Output of a DFT surrogate for real and hypothetical materials (not simulated directly):

ML-r²SCAN run on VMoO5(OH) in P-1, (010) surface finished: E_vac − E_VBM = 8.16 eV
ML-r2SCAN+U run on MgSiO3 in C2/c, (110) surface finished: E_vac − E_VBM = 7.44 eV
ML-r2SCAN+rVV10 run on (10-14) rhombohedral PbGeS₂ surface in R-3m, no. 166 finished: E_vac − E_VBM = 4.32 eV
ML-r²SCAN run on (2 0 -1) monoclinic Ag₃RbSeS surface in C2/m, no. 12 finished: E_vac − E_VBM = 4.19 eV